Surrogate-model predictions

- diamond cubic Si in Fd-3m, Pt on Si's site next to interstitial Co: ML-estimated HSE06 binding energy Eb for Fermi energy at mid-gap (> 0 is attractive) 0.72 eV